Estimates, from a fitted model

For each compound: ML-estimated electrical resistivity [μΩ cm]; ML-estimated Debye temperature [K]; ML-estimated formation enthalpy [eV per atom]; ML-estimated bulk modulus [GPa]
Gd2Be17 intermetallic 36.7 730 -0.18 110
titanium sulfide (Ti3S4) 288 470 -1.57 90
W1.98Mo0.02As3 332 350 -0.16 160
hafnium tin oxide (Hf4Sn2O) 143 220 -1.15 140
Gd6Nb3Cu intermetallic 173 170 -0.05 53
Zr57Ru13 intermetallic 73 290 -0.29 120
Ta2In8Se 133 190 -0.16 69
praseodymium rhenium boride (Pr2Re3B7) 95 470 -0.51 220
Er0.94Tm0.06AgGe 109 300 -0.67 90
zirconium vanadium oxide (Zr4V2O) 140 290 -0.88 140
As3CrLa 142 280 -0.81 100
YbBi intermetallic 69 140 -0.92 56
BaCo2Ir9 intermetallic 49.5 300 -0.04 230
sodium strontium nitride (Na5Sr3N) 19.5 170 -0.23 13
aluminum germanide (AlGe) 42.8 350 -0.05 69
CaZr intermetallic 37.5 240 0.04 40
CaPRu 71 350 -0.96 80
LaPtAl3 32.9 340 -0.89 100
yttrium scandium germanide (YSc2Ge2) 88 380 -0.96 80
lanthanum platinum phosphide (LaPt2P2) 63 280 -1.11 140
Ge7Hf6Ni16 297 320 -0.63 180
La5Y 80 150 -0.03 29
Co0.98Pr0.02 10.9 430 -0.01 170
Gd3As2P3Pd4 95 260 -1.10 110